Estimates, from a fitted model

# ML-estimated bandgap [electron-volts]; ML-estimated zero-frequency dielectric constant; ML-estimated Young modulus [GPa]; ML-estimated formation enthalpy per atom [eV atom⁻¹]; ML-estimated bulk modulus [GPa]
Ba₂Mg₃InP₇O₂₄: 6.2, 7.4, 107, -2.8, 72
VWO4: 1.0, 26, 236, -2.4, 210
Imm2 LiAsO2: 4.4, 7.7, 53, -1.8, 34.2
manganese rhenium nickel oxide MnReNi₂O₆: 0.9, 16, 176, -1.6, 175
K₂TeS₂: 1.9, 9, 28.0, -0.9, 19.1
P-6m2 Cs₀.₁Rb₀.₉CdCO₃F: 5.1, 12, 61, -1.9, 60
KLiH6C6N4: 3.8, 4.6, 25.2, -0.12, 16.6
silver ruthenium oxide Ag₂RuO₃: 0.8, 15, 67, -0.66, 121